We take the ML-estimated thermal conductivity k of Ca1.004Mg0.982Fe0.0103B0.0007Mn0.003C2O6 to be 5.3 W/(m K).
The ML-estimated room-temperature thermal conductivity of K0.3Rb0.7NaSe at room temperature is 0.71 W/(m K).
Property summary for Sr2GdInS5: ML-estimated thermal conductivity, 1.1 W/m·K.
This thesis concerns Pr2CdSe4, which has an ML-estimated heat conductivity of 2.63 W/m·K.
Sr2Pr4GeTe9 is characterized by a room-temperature ML-estimated thermal conductivity of 1.07 W/(m K).
yeah sulfur hexachloride (SCl6) has an ML-estimated coefficient of thermal conductivity of 0.12 W/(m K)
Slide 4: NaZrSnF7 at a glance
ML-estimated thermal conductivity: 1.9 W/(m K)
-- ML-estimated thermal conductivity κ of Eu(NdSe2)2 is 1.5 W/(m K)
The ML-estimated room-temperature thermal conductivity of AgYSe2 at room temperature is 0.18 W/(m K).
Thanks — so Mg2Ge0.65Sn0.35 has an ML-estimated total thermal conductivity of 3.54 W/(m K), right?
rubidium strontium fluoride (RbSrF3) features an ML-estimated room-temperature thermal conductivity of 2.49 W m⁻¹ K⁻¹.
The ML-estimated heat conductivity of Cd0.9894Bi0.022Sb0.0002Se0.9884 is 4.7 W/(m K) (room temperature).
The room-temperature ML-estimated thermal conductivity of zinc metagermanate (ZnGeO3) comes to 0.075 W/(cm K).